Values estimated by a neural network for real and hypothetical materials:

When PdSc2O4 (palladium scandium oxide) (I4/mmm) is calculated with ML-r2SCAN meta-GGA, the states at Fermi level is 0.20 per eV per atom.
When Sr2RhAgFe intermetallic (P4/m) is calculated with ML-r2SCAN meta-GGA, the hydrostatic bulk modulus is 45 GPa.
When BaCa2NiO6 (barium calcium nickel oxide) (P21/c) is calculated with ML-r2SCAN meta-GGA, the electron mass (along c) is 8 m_e.
When KBaYWO6 (C2) is calculated with ML-r²SCAN+U, the electron density of states mass is 1.8 m_e.
We ran ML-r2SCAN meta-GGA on Ba4Al3ZnFeF21 (P1) and found that its hole Frohlich coupling is 23.
We ran ML-r2SCAN meta-GGA on Cd3Zn2TeSe4 (Imm2) and found that its distance to the next valence band is 0.11 eV.
We ran ML-r²SCAN+rVV10 on C7H10Al3FNO12P3 (P-1) and found that its electron density of states mass is 12 m_e.
We ran ML-r2SCAN meta-GGA on LaIr6Sn4 intermetallic (P-6m2) and found that its reflectance (450 nm) is 48 %.